## TbOs2 (0001) surface (P6_3/mmc, No. 194)
ML-RPBE results
adsorption energy of C by RPBE: 1.55 eV

## Mg7PdIn2 (C2/c), (10-1) surface
an ML model of the study of adsorption in HSE06+D4 (starting from r2SCAN's structures) results
adsorption energy of OH by HSE06+D4: -1.84 eV

## ScRu2GaC (010) surface (Cmcm, No. 63)
ML-r2SCAN results
adsorption energy of F by r2SCAN: -1.74 eV

## AlFe2Nb3 (001) surface (P4/mmm, No. 123)
ML-r2SCAN results
adsorption energy of CO by r2SCAN: -2.59 eV

## Hf2ZrNbN4 (10-14) surface (R-3m, No. 166)
an ML model of the study of adsorption in HSE06 (starting from r2SCAN's structures) results
adsorption energy of H by HSE06: -0.55 eV

## CaPt2Ru (131) surface (Cmcm, No. 63)
ML-r2SCAN results
adsorption energy of CO by r2SCAN: -2.35 eV

## IrZn2Sb (R-3m), (10-14) surface
ML-r2SCAN results
adsorption energy of H2O by r2SCAN: -0.40 eV

## Ga7TePd7 (100) surface (Imm2, No. 44)
ML-r2SCAN results
adsorption energy of H by r2SCAN: -0.06 eV